Estimated by a model fitted to DFT

| crystal | functional | remark | work of separation [J m-2] |
|---|---|---|---|
| C2/c Cu6Sn5(001) covered by Pm-3m ScRh3(100) | estimated r2SCAN+rVV10 | - | 3.61 |
| P6/mmm YbSi2(11-20) on Fm-3m Rb2SnCl6(111) | estimated r2SCAN+rVV10 | this method failed a lab check: work of separation | 0.59 |
| P-3m1 CaMg2Sb2(0001) on P4/nmm AgLaOS(102) | estimated r2SCAN+rVV10 | - | 0.95 |
| Pm-3m HoRh(110) on Ccce AuSn4(010) | estimated r2SCAN+rVV10 | - | 2.05 |
| Pm-3m TiIr3(100) on I-42d CuGaS2(110) | estimated r2SCAN+rVV10 | this method failed a lab check: work of separation | 2.6 |
| P4_2/nmc Nb4O5(100) covered by P6_3/mmc Mg(0001) | estimated r2SCAN+rVV10 | - | 2.06 |
| P2_1/c La2Si2O7(011) covered by P4_2/n Hf3Ge(110) | estimated r2SCAN+rVV10 | this method failed a lab check: work of separation | 1.78 |
| I-42d ZnGeAs2(100) covered by Cmcm ZrGe2(010) | estimated r2SCAN+rVV10 | this method failed a lab check: work of separation | 1.62 |
| P-6m2 NbN(10-10) on P-3m1 PtTe2(0001) | estimated r2SCAN+rVV10 | - | 0.45 |
| Im-3m Nb(110) covered by Pnma IrGe(101) | estimated r2SCAN+rVV10 | - | 4.49 |
| I41/amd WB(112) on Pm-3m TiTc(100) | estimated r2SCAN+rVV10 | - | 5.88 |
| Pm-3m FeCo(110) covered by Fm-3m Au(110) | estimated r2SCAN+rVV10 | - | 3.31 |
| Pnnm Zr2Se(100) covered by P2_1/m ZrTe3(001) | estimated r2SCAN+rVV10 | - | 1.13 |
| Cmc2_1 Y3GaO6(110) covered by P-3m1 Hf2N2S(01-11) | estimated r2SCAN+rVV10 | - | 1.15 |
| P6_3/mmc Tc(0001) covered by Fm-3m Rh(111) | estimated r2SCAN+rVV10 | - | 6.16 |
| P-6m2 WN(0001) covered by I4_1md NbAs(001) | estimated r2SCAN+rVV10 | - | 5.65 |
| P6_3/mmc WS2(0001) covered by P6_3/mmc PtSn(10-10) | estimated r2SCAN+rVV10 | this method failed a lab check: work of separation | 0.42 |
| P6_222 TaGe2(0001) covered by P-31c Ti3O(0001) | estimated r2SCAN+rVV10 | - | 4.84 |
| Pmmn CrSBr(001) covered by Pm-3m BaSnO3(100) | estimated r2SCAN+rVV10 | - | 0.34 |
| Im-3m Cs(110) covered by P6_3/mmc Ti2GaN(0001) | estimated r2SCAN+rVV10 | - | 0.82 |
| P-6m2 WN(10-10) on Pm-3m LaSn3(110) | estimated r2SCAN+rVV10 | - | 1.35 |
| P4_2/nmc HfO2(001) covered by Pm-3m YMg(100) | estimated r2SCAN+rVV10 | this method failed a lab check: work of separation | 1.92 |
| F-43m BAs(110) covered by Cmcm LaRh(010) | estimated r2SCAN+rVV10 | this method failed a lab check: work of separation | 1.57 |
| R-3m KSmS2(10-14) on Cmc21 BaMgF4(010) | estimated r2SCAN+rVV10 | - | 0.7 |